Estimates for ideal, clean interfaces

Crystal & Theory & Work of separation [J/m²] \\
\hline
tetragonal MgF$_{2}$(101) on cubic Mg$_{2}$Sn(111) & ML-r2SCAN+rVV10 & 0.56 \\